Machine-learning estimates, not calculations

## 3C-silicon carbide, Cu-Ag pair (Cu_i–Ag_C)
estimated HSE06 results
remark: shallow levels aren't counted
charge-state transition level (+2/+1) referenced to the VBM: 0.34 eV